Machine-learning estimates, not calculations

Calculations on the Cu–O complex (Cu$_\text{Al}$–O$_\text{i}$) in corundum (alumina) with ML-HSE06 (remark: shallow levels aren't counted) yield a (0/+) charge transition level above the VBM of 1.09 eV.

With surrogate HSE06, we obtain for the Nb–N complex (Nb$_\text{Hf}$–N$_\text{i}$) in polar orthorhombic hafnium oxide (space group Pca2$_1$, no. 29) (remark: shallow levels aren't counted) a (5-/4-) charge transition level above the VBM of 6.04 eV.

Calculations on W on Sc's site next to interstitial Na in cubic Sc2O3 (space group Ia-3) with ML-predicted HSE06 yield a binding energy of the complex (> 0 is attractive) for (W$_\text{Sc}$-Na$_\text{i}$) (q = +2) from W$_\text{Sc}$ (q = +1) + Na$_\text{i}$ (q = +1) of -0.07 eV.

With ML-HSE06, we obtain for interstitial Bi (Bi$_\text{i}$) diffusion in wurtzite gallium nitride (5+ charge state) a migration barrier of 2.24 eV.

Calculations on the S–W complex (S$_\text{As}$–W$_\text{B}$) in zinc-blende boron arsenide with surrogate HSE06 yield a binding energy of the complex (> 0 is attractive) for (S$_\text{As}$-W$_\text{B}$) (q = +1) from S$_\text{As}$ (q = +1) + W$_\text{B}$ (q = 0) of 0.95 eV.

With ML-predicted r2SCAN, we obtain for W migration by the interstitial mechanism in GaAs (space group F-43m) (zinc-blende, charge +1) a migration barrier of 1.14 eV.

Calculations on the Be–Ge complex (Be$_\text{Zn}$–Ge$_\text{Zn}$) in B4 zinc oxide with estimated HSE06 yield a binding energy of the complex (> 0 is attractive) for (Be$_\text{Zn}$-Ge$_\text{Zn}$) (q = +1) from Be$_\text{Zn}$ (q = 0) + Ge$_\text{Zn}$ (q = +1) of 0.11 eV.

With ML-HSE06, we obtain for Bi on Ge's site next to interstitial O in diamond-cubic Ge (space group Fd-3m) a binding energy of the complex (> 0 is attractive) for neutral pair from neutral constituents of 0.01 eV.

With ML-HSE06, we obtain for the Mo–Na complex (Mo$_\text{Hf}$–Na$_\text{i}$) in zircon-type hafnium silicate (remark: shallow levels aren't counted) a (3-/2-) charge transition level below the CBM of 0.37 eV.

With ML-estimated HSE06, we obtain for Pd migration by the interstitial mechanism in LiTaO3 (space group R3c) (rhombohedral, charge +2) a migration barrier of 1.73 eV.

With surrogate HSE06, we obtain for Be on Zr's site next to Mg on Zr's site in monoclinic ZrO2 (space group P21/c) a binding energy of the complex (> 0 is attractive) for (Be$_\text{Zr}$-Mg$_\text{Zr}$) (q = 0) from Be$_\text{Zr}$ (q = 0) + Mg$_\text{Zr}$ (q = 0) of 1.4 eV.

Calculations on Cu on In's site next to a vacancy of O in bixbyite In2O3 (space group Ia-3) with ML-predicted HSE06 yield a binding energy of the complex (> 0 is attractive) for (Cu$_\text{In}$-V$_\text{O}$) (q = 0) from Cu$_\text{In}$ (q = -2) + V$_\text{O}$ (q = +2) of 2.43 eV.

Calculations on the C–Cu complex (C$_\text{B}$–Cu$_\text{i}$) in c-boron nitride with ML-predicted HSE06 (remark: shallow levels aren't counted) yield a (0/+) charge transition level above the VBM of 3.36 eV.

Calculations on the Cl–F complex (Cl$_\text{S}$–F$_\text{S}$) in sphalerite (zinc sulfide) with surrogate HSE06 yield a binding energy of the complex (> 0 is attractive) for (Cl$_\text{S}$-F$_\text{S}$) (q = +2) from Cl$_\text{S}$ (q = +1) + F$_\text{S}$ (q = +1) of -0.2 eV.

With ML-predicted HSE06, we obtain for the Al–Ga complex (Al$_\text{C}$–Ga$_\text{C}$) in carbon (space group Fd$\bar{3}$m, no. 227) a binding energy of the complex (> 0 is attractive) for E$_F$ at the CBM of -3.47 eV.

Calculations on the C–F complex (C$_\text{O}$–F$_\text{i}$) in monoclinic gallium oxide with ML-HSE06 (remark: shallow levels aren't counted) yield an acceptor ionization energy (-/0) of 2.83 eV.

With ML-estimated HSE06, we obtain for the Be–Si complex (Be$_\text{Sn}$–Si$_\text{Sn}$) in rutile tin dioxide (space group P4$_2$/mnm, no. 136) a binding energy of the complex (> 0 is attractive) for (Be$_\text{Sn}$-Si$_\text{Sn}$) (q = 0) from Be$_\text{Sn}$ (q = 0) + Si$_\text{Sn}$ (q = 0) of 0.86 eV.

Calculations on the Al–Ca complex (Al$_\text{Si}$–Ca$_\text{Si}$) in β-silicon nitride (space group P6$_3$/m, no. 176) with ML-estimated HSE06 (remark: shallow levels aren't counted) yield an acceptor ionization energy (-/0) of 1.07 eV.

Calculations on the H–Na complex (H$_\text{i}$–Na$_\text{i}$) in diamond cubic silicon (space group Fd$\bar{3}$m, no. 227) with ML-HSE06 yield a binding energy of the complex (> 0 is attractive) for E$_F$ at the VBM of -0.32 eV.

With ML-estimated HSE06, we obtain for a vacancy of Te next to interstitial Ni in zinc-blende CdTe (space group F-43m) a binding energy of the complex (> 0 is attractive) for (V$_\text{Te}$-Ni$_\text{i}$) (q = 0) from V$_\text{Te}$ (q = 0) + Ni$_\text{i}$ (q = 0) of 0.58 eV.

With surrogate HSE06, we obtain for the Ag–Fe complex (Ag$_\text{Mo}$–Fe$_\text{Mo}$) in molybdenite (molybdenum disulfide) (space group P6$_3$/mmc, no. 194) (remark: shallow levels aren't counted) a (2-/-) charge transition level above the VBM of 0.94 eV.

Calculations on the Ba–Ca complex (Ba$_\text{Ga}$–Ca$_\text{Ga}$) in zinc-blende gallium phosphide with ML-predicted HSE06 yield a binding energy of the complex (> 0 is attractive) for (Ba$_\text{Ga}$-Ca$_\text{Ga}$) (q = -2) from Ba$_\text{Ga}$ (q = -1) + Ca$_\text{Ga}$ (q = -1) of -0.21 eV.

Calculations on the Cl–Al complex (Cl$_\text{N}$–Al$_\text{i}$) in wurtzite aluminum nitride (space group P6$_3$mc, no. 186) with ML-HSE06 (remark: shallow levels aren't counted) yield a (4+/5+) charge transition level above the VBM of 2.7 eV.

Calculations on Ta migration by the interstitial mechanism in SiC (space group F-43m) (3C, charge 0) with ML-estimated r2SCAN yield a migration barrier of 1.63 eV.